Estimated by a model fitted to DFT

Task: estimate the ML-HSE06 result for the Ca–W complex (Ca_Hf–W_Hf) in polar orthorhombic hafnium oxide [No. 29] (remark: shallow levels aren't counted).
Answer: (0/-) acceptor level below the conduction band 2.68 eV

Task: estimate the ML-HSE06 result for the Mg–Mn complex (Mg_Ge–Mn_Ge) in rutile germanium dioxide [No. 136] (remark: shallow levels aren't counted).
Answer: (0/-) acceptor level below the conduction band 2.63 eV

Task: estimate the ML-HSE06 result for the Be–Fe complex (Be_Ga–Fe_Ga) in GaAs (gallium arsenide) (remark: shallow levels aren't counted).
Answer: (0/-) acceptor level below the conduction band 1.22 eV

Task: estimate the ML-HSE06 result for the Cd–N complex (Cd_In–N_O) in bixbyite indium oxide (remark: shallow levels aren't counted).
Answer: (4+/3+) transition level below the conduction band 1.76 eV

Q: What does surrogate HSE06 give for the Lu–B complex (Lu_B–Bᵢ) in zinc-blende boron nitride (remark: shallow levels aren't counted)?
A: The (-/2-) double acceptor level below the conduction band is 0.28 eV.

Q: What does ML-predicted HSE06 give for the Sb–Cr complex (Sb_Si–Crᵢ) in Si (silicon) (remark: shallow levels aren't counted)?
A: The (2+/+) double donor level below the conduction band is 0.44 eV.

Task: estimate the ML-estimated HSE06 result for the As–Te complex (As_Ge–Te_Ge) in Ge (germanium) (remark: shallow levels aren't counted).
Answer: (2+/+) double donor level below the conduction band 0.54 eV

Q: What does surrogate HSE06 give for In on Zr's site next to Ta on Hf's site in HfZrO4 [Pc] (an ordered alloy) (remark: shallow levels aren't counted)?
A: The (+/0) donor level below the conduction band is 5.07 eV.

Q: What does ML-HSE06 give for the Ag–Mn complex (Ag_Al–Mn_Al) in AlAs (aluminum arsenide) (remark: shallow levels aren't counted)?
A: The (0/-) acceptor level below the conduction band is 1.46 eV.

Task: estimate the surrogate HSE06 result for the Cu–Cr complex (Cu_In–Crᵢ) in InP (indium phosphide) (remark: shallow levels aren't counted).
Answer: (+/0) donor level below the conduction band 1.24 eV

Q: What does ML-HSE06 give for F on Se's site next to Ta on W's site in 2H-WSe2 [P63/mmc] (remark: shallow levels aren't counted)?
A: The (0/-) acceptor level below the conduction band is 0.14 eV.

Q: What does ML-predicted HSE06 give for the B–Sb complex (B_Ga–Sb_Ga) in beta-gallium oxide [No. 12] (remark: shallow levels aren't counted)?
A: The (2+/0) transition level below the conduction band is 0.88 eV.